Surrogate-model predictions

ML-estimated HSE06 run on In0.5Ga0.5As, with In and Ga in alternate (001) planes (the real alloy is mostly random), vacancy left by a missing Ga atom with the Li-on-Ga substitution as its nearest neighbour finished: binding energy (positive if they attract) (Li_Ga(0) + v_Ga(-1) + h⁺ → Li_Ga–v_Ga(0)) = 0.94 eV
estimated HSE06 run on wurtzite AlN, Ga at an Al site paired with Si on the N site (remark: shallow levels aren't counted) finished: (+3/+2) level measured from the valence band maximum = 1.06 eV
surrogate r2SCAN run on Y3Al5O12, Sc atom at an interstitial site with charge +3, garnet finished: migration barrier = 1.08 eV
surrogate HSE06 run on β-Ga2O3 [C2/m], Lu on Ga's site next to S on O's site (remark: shallow levels aren't counted) finished: transition level above valence band (+4/+2) = 1.22 eV
ML-estimated HSE06 run on argutite (GeO2), Sc_Ge-Zn_Ge pair (remark: shallow levels aren't counted) finished: 0/-1 thermodynamic level below the CBM = 2.9 eV
ML-predicted HSE06 run on θ-Al2O3, Mg on Al's site next to Mg on Al's site (remark: shallow levels aren't counted) finished: 0/-1 level, VBM-referenced = 0.74 eV
ML-estimated r2SCAN run on zinc-blende GaAs, -2 state of As-site P with an adjacent As vacancy finished: migration barrier = 2.56 eV
surrogate HSE06 run on anatase TiO2 [I41/amd], complex of aluminum at a titanium site and a Mn_Ti substitution finished: reaction energy gain for Al_Ti(-1) + Mn_Ti(+3) → Al_Ti–Mn_Ti(+2) = 0.43 eV
ML-estimated HSE06 run on HfZrO4 [Pc], 1NN complex of substitutional Zr on the Hf site with a single Y atom replacing Zr, an ordered alloy finished: reaction energy gain for Y_Zr(0) + Zr_Hf(0) → Y_Zr–Zr_Hf(0) = 0.05 eV
surrogate HSE06 run on monoclinic HfO2, single N interstitial adjacent to the N_O substitutional defect (remark: shallow levels aren't counted) finished: thermodynamic charge transition level (+2/+1) from the valence band = 2.11 eV
ML-predicted HSE06 run on wurtzite GaN [P63mc], Cd_Ga-Mn_i complex (remark: shallow levels aren't counted) finished: (+1/0) level measured from the valence band maximum = 2.18 eV
estimated HSE06 run on zircon, ZrSiO4, single K interstitial and one Cl atom in place of a host O atom on neighbouring sites finished: binding energy of the pair in charge state 0 = 0.84 eV
estimated HSE06 run on InGaZnO4 [P2/m], Se on O's site next to W on Ga's site, an ordered alloy finished: binding energy (positive if they attract) (Se_O(0) + W_Ga(+3) → Se_O–W_Ga(+3)) = 0.06 eV
ML-estimated HSE06 run on zinc-blende GaP [F-43m], magnesium on the gallium site paired with a manganese interstitial finished: fixed-charge binding energy for Mg_Ga(-1) + Mn_i(+2) → Mg_Ga–Mn_i(+1) = 1.07 eV
ML-predicted HSE06 run on wurtzite ZnO [P63mc], Ta_Zn substitutional defect with substitutional Ag on the Zn site as its nearest neighbour finished: binding energy, neutral complex from neutral partners = 2.16 eV
ML-predicted r2SCAN run on SiC [P63mc], La_C + V_C complex in charge state -2, 4H finished: migration barrier = 4.59 eV